Estimates for ideal, clean interfaces

estimated r2SCAN+rVV10 predicts that P21/m HfSe3(001) on P2/c GdTaO4(001) has a work of interfacial separation of 0.3 J m⁻².
estimated r2SCAN+rVV10 predicts that the Ti3AlN(100) (Pm-3m)/BiOF(001) (P4/nmm) interface (remark: this method failed a lab check: work of separation) has a work of interfacial separation of 1.15 J m⁻².
estimated r2SCAN+rVV10 gives the CoGa(110) (Pm-3m)/Nb3Al2C(110) (P4_132) interface a work of interfacial separation of 3.39 J m⁻².
estimated r2SCAN+rVV10 predicts that the Sn(101) (I4_1/amd)/ScPt3(111) (Pm-3m) interface has a work of interfacial separation of 2.58 J m⁻².